formula	theory	remark	reversible work per unit area to separate the interface into two free surfaces [J/m²]
Pb(111)/N-terminated ε-TaN-type TaN(11−21) interface	ML-r²SCAN+rVV10	this method failed a lab check	1.20